Neural-network predictions for real and hypothetical materials.

| crystal | space group | case | theory | remark | result |
|---|---|---|---|---|---|
| tetragonal YCo$_{2}$Cu$_{3}$ | I4/mmm, no. 139 | - | ML-r²SCAN | - | plasma frequency ω$_{p}$ 3.64 eV |
| triclinic C$_{5}$H$_{6}$BrV$_{3}$O$_{2}$ | P-1, no. 2 | - | ML-r2SCAN+rVV10 | - | hole effective mass 15.6 m_e |
| tetragonal cadmium diarsenide (100)/cubic lead sulfide (100) heterojunction | - | - | ML-r2SCAN+rVV10 with HSE06 band edges | - | valence band discontinuity ΔE$_{v}$ (positive if higher in CdAs$_{2}$) -0.02 eV |
| Na2ZrSnS4 | P2/m | - | ML-optB86b-vdW | - | estimated band-gap energy 0.00 eV |
| orthorhombic SrCo$_{2}$GeN (001) | Cmcm, no. 63 | - | ML-r²SCAN | - | specific surface energy 1.35 J/m² |
| orthorhombic Si$_{2}$O(BO$_{3}$)$_{2}$ (101) | Pnn2, no. 34 | - | ML-r²SCAN | - | specific surface energy 0.88 J/m² |
| monoclinic Ba$_{2}$Sc$_{3}$Ag$_{3}$Se$_{5}$S$_{3}$ | C2, no. 5 | - | ML-r²SCAN | - | formation energy -1.62 eV/atom |
| Er₃Ru₂GaGe₂ | #12 | paired Er-on-Ru and Ru-on-Er antisites, charge: 0 | ML-r²SCAN | - | swap energy ΔE$_{swap}$ for two nearby atoms 2.70 eV |
| amorphous Al$_{0.57}$Ba$_{0.43}$O$_{1.28}$ | - | - | ML-r2SCAN with HSE06's shift | a learned potential made the glass; this method failed a lab check | estimated optical band gap (Tauc) 5.03 eV |
| Ba$_{3}$Sr/a-HfO$_{2}$ | - | - | ML-r²SCAN | a learned potential made the glass | unrelaxed W$_{sep}$ 2.44 J/m² |
| Ca2AsF | Cmce | (100) surface, from the bulk band edges | ML-HSE06 | - | ionisation energy 3.24 eV |
| cubic Ag | Pm-3n, no. 223 | dilute Ta impurity | ML-r²SCAN | - | solution energy E$_{sol}$ (elemental solute reference) 2.34 eV |
| cubic Co$_{2}$ZnAl (111) | Fm-3m, no. 225 | - | ML-r²SCAN | - | specific surface energy 2.37 J/m² |
| Tb on GaAs(001) | - | - | ML-r²SCAN | - | interfacial energy per unit area (γ$_{int}$) -3.69 J/m² |
| Ba3GeO | Pnma | La on Ge's site | ML-HSE06 | further charges may be stable | transition level ε(0/-) measured from the VBM 0.48 eV |
| amorphous Se$_{0.43}$Sb$_{0.24}$Ge$_{0.21}$Si$_{0.12}$ | - | - | an ML model of a learned potential | - | density (d) 4.54 g/cc |
| amorphous Sb$_{0.44}$Ti$_{0.27}$In$_{0.22}$Ge$_{0.07}$ | - | - | ML-r²SCAN | a learned potential made the glass | static dielectric constant 26.6 |
| Mg12Al4Co3Ni4Ir | F-43m | (110) surface | ML-r²SCAN | - | WF 3.77 eV |
| monoclinic MgAgNbS$_{4}$ | P2$_{1}$, no. 4 | absolute temperature 300 K | ML-r2SCAN+rVV10 | - | lattice thermal conductivity κ$_{l}$ in the absence of isotopic disorder 0.89 W/m-K |
| R3c BiFeO3(11-20) on C2/m ZnV2O6(10-1) | - | - | ML-r2SCAN+rVV10 with HSE06 band edges | - | valence band discontinuity ΔE$_{v}$ (positive if higher in BiFeO$_{3}$) 0.67 eV |
| boron phosphide (001)–ScPt interface | - | - | ML-r2SCAN with HSE06 band edges | this method failed a lab check | electron barrier height 0.89 eV |
| CoRb11W12O48 | Cmmm | - | ML-r2SCAN+U | - | formation energy -2.05 eV/atom |
| crystalline zirconium carbide/a-Al$_{2}$O$_{3}$, interfacial oxygen 2 nm⁻² | - | - | ML-r²SCAN | a learned potential made the glass; this method failed a lab check | effective work function 3.54 eV |
| Ga$_{0.125}$In$_{0.875}$As/Al$_{0.1875}$In$_{0.8125}$As heterojunction grown on In$_{0.5625}$Ga$_{0.4375}$Sb(001) | - | - | ML-HSE06 + spin-orbit coupling | this method failed a lab check | conduction band discontinuity ΔE$_{c}$ (positive if higher in In$_{0.8125}$Al$_{0.1875}$As) 0.25 eV |